These calculated values have been blurred a little, so none is exact

approximate HSE06 run on 4H-SiC (space group P63mc), B on C's site next to Ga on Si's site finished: transition level above valence band (0/-1) = 0.78 eV
approximate HSE06 run on monoclinic HfO2 (space group P21/c), Sn on Hf's site next to W on Hf's site finished: binding energy (positive if they attract) (Sn_Hf(0) + W_Hf(0) → Sn_Hf–W_Hf(0)) = 0.03 eV